Estimates from a network trained on simulations for real and hypothetical materials (not simulated directly).

With ML-r²SCAN+rVV10, we obtain for the Ca3SnO (110) (Pm-3m)/CuGaS2 (101) (I-42d) interface (remark: this method failed a lab check) an ideal work of separation (W_sep) of 1.31 J/m².
With ML-r²SCAN+rVV10, we obtain for the NiAl (110) (Pm-3m)/MoTe2 (0001) (P6_3/mmc) interface (remark: this method failed a lab check) an ideal work of separation (W_sep) of 0.67 J/m².
Calculations on the ZnGeAs2 (110) (I-42d)/Cu (111) (Fm-3m) interface, fit 3 with ML-r²SCAN+rVV10 (remark: this method failed a lab check) yield an ideal work of separation (W_sep) of 1.89 J/m².
Calculations on the CoSn (0001) (P6/mmm)/Ge2As2Te5 (0001) (P-3m1) interface with ML-r²SCAN+rVV10 (remark: this method failed a lab check) yield an ideal work of separation (W_sep) of 1.58 J/m².
Calculations on the SrF2 (111) (Fm-3m)/PtSi (011) (Pnma) interface with ML-r²SCAN+rVV10 (remark: this method failed a lab check) yield an ideal work of separation (W_sep) of 0.75 J/m².
With ML-r²SCAN+rVV10, we obtain for the Ga (111) (Cmce)/GaTe (20-1) (C2/m) interface (remark: this method failed a lab check) an ideal work of separation (W_sep) of 0.38 J/m².
With ML-r²SCAN+rVV10, we obtain for the Au2O3 (110) (Fdd2)/TaAs2 (20-1) (C2/m) interface (remark: this method failed a lab check) an ideal work of separation (W_sep) of 3.27 J/m².
With ML-r²SCAN+rVV10, we obtain for the MoSi2 (110) (I4/mmm)/Ge (100) (Fd-3m) interface, fit 4 (remark: this method failed a lab check) an ideal work of separation (W_sep) of 2.00 J/m².